ML-r2SCAN+rVV10 predicts that a neutral O vacancy in MnMgNa2O4 [P2/m, #10] (in the oxygen-rich limit) has an E_form of 4.08 eV.
ML-HSE gives C at the As position in ordered Ga0.2Al0.8As [Imm2, #44] (remark: further charges may be stable) a charge-state transition level (0/-1) referenced to the VBM of 0.05 eV.